# Surrogate-model predictions for materials that may not exist (not first-principles results)

With ML-r2SCAN, we obtain for Y3UO6Cl3 (space group P2/c, #13) (remark: without LO-TO splitting) a highest zone-center phonon frequency of 747 cm⁻¹.